formula  space group  system  theory  remark  result
Cs$_2$Rb$_2$Ni$_3$F$_{10}$  P-6m2, hexagonal  -  ML-r2SCAN+rVV10  -  bulk modulus B 53 GPa
β-Al$_{1.25}$In$_{0.25}$Ga$_{0.5}$O$_3$/β-(Al$_x$Ga$_{1-x}$)$_2$O$_3$ (x = 0.75) heterojunction (substrate: β-AlIn$_{0.25}$Ga$_{0.75}$O$_3$(001))  -  -  an ML model of a dielectric-dependent hybrid + SOC  this method failed a lab check  conduction band offset ΔE$_c$ (positive if lower in the first layer) 0.63 eV
Rb$_2$KCu$_3$P$_2$  R-3m, rhombohedral  neutral missing phosphorus atom (v$_\text{P}$), P-rich  ML-r2SCAN+rVV10  -  formation enthalpy 3.54 eV
amorphous La-Si-Ta-O-N (cation ratio La:Si:Ta = 46:42:12, N/(N+O) = 0.39)  -  -  ML-HSE06 hybrid DFT  a learned potential made the glass  estimated E$_g$ including tail states 3.87 eV
K3Na2SnP3  Cmce  Ge on P's site  ML-HSE06 hybrid DFT  further charges may be stable  (0/-1) thermodynamic transition level above the valence band edge 1.04 eV
AgNpSe$_2$  P2$_1$/c, monoclinic  native silver interstitial (Ag$_\text{i}$)  ML-HSE06 hybrid DFT  further charges may be stable  (+1/0) thermodynamic transition level above the valence band edge 1.44 eV
1L-GaSe on a Zr (0001) electrode  -  -  ML-r2SCAN+rVV10 with HSE06 band edges  this method failed a lab check  E$_c$ − E$_F$ at the interface 1.60 eV
Ti$_2$Mo$_2$N$_3$  Cmmm, orthorhombic  -  ML-r2SCAN meta-GGA  -  bulk resistivity at room temperature 32.7 uOhm cm
In$_x$Ga$_{1-x}$P (x = 0.3125)/Ge heterojunction (substrate: AlP(001))  -  -  ML-HSE06 + SOC  this method failed a lab check  conduction band offset ΔE$_c$ (positive if lower in the first layer) -0.21 eV
Sr$_3$CBr$_2$  Immm, orthorhombic  -  ML-r2SCAN+rVV10  -  estimated band gap E$_g$ 0.80 eV
ZnSnF$_4$  C2/c, monoclinic  (010) facet  ML-r2SCAN+U  -  VBM depth below vacuum 6.11 eV
GaAs (001)–AuGa$_2$ interface  -  -  ML-r2SCAN meta-GGA  -  interfacial energy per unit area (γ$_{int}$) 0.77 J m-2